ML estimates for materials that may not exist:

Calculations on monolayer WS2 on Bi(0001) with ML-r2SCAN+rVV10 yield a work per unit area to rigidly separate the interface of 0.28 J/m². With ML-r2SCAN+rVV10, we obtain for the HfN (100)/PdS2 monolayer contact a work per unit area to rigidly separate the interface of 3.61 J/m². Calculations on monolayer WSi2N4 on Cr(100) with ML-r2SCAN+rVV10 yield a work per unit area to rigidly separate the interface of 1.25 J/m². With ML-r2SCAN+rVV10, we obtain for the PdBi2/WS2 monolayer contact a work per unit area to rigidly separate the interface of 0.34 J/m². Calculations on the TaS2/MoTe2 monolayer contact with ML-r2SCAN+rVV10 yield a work per unit area to rigidly separate the interface of 0.36 J/m². With ML-r2SCAN+rVV10, we obtain for the Sb (0001)/PdSe2 monolayer contact a work per unit area to rigidly separate the interface of 0.32 J/m². With ML-r2SCAN+rVV10, we obtain for the Tl (10-10)/ZrS2 monolayer contact a work per unit area to rigidly separate the interface of 0.56 J/m². With ML-r2SCAN+rVV10, we obtain for monolayer MoS2 on Zn(10-10) a work per unit area to rigidly separate the interface of 0.43 J/m².